According to ML-DFT (r2SCAN), Ca5MoO8 (Pnnm) has a calculated density of 3.58 g/cm³.
According to ML-DFT (r2SCAN), Co2NiSi (F-43m) has a calculated density of 7.97 g/cm³.
According to ML-DFT (r2SCAN), Ca2La2Ga2Cu3 (P6_3mc) has a calculated density of 5.39 g/cm³.
According to ML-r2SCAN+rVV10, Ca2CP (Pmna) has a calculated density of 2.33 g/cm³.